Estimates for ideal, clean interfaces

Fddd TiSi2(010) on P4/nmm LaOF(100)
functional: ML-estimated r²SCAN+rVV10
remark: this method failed a lab check: work of separation
separation work: 1.03 J m⁻²

strontium metavanadate (001) [Pnma]/aluminum antimonide (110) [F-43m]
functional: ML-estimated r²SCAN+rVV10
separation work: 0.56 J m⁻²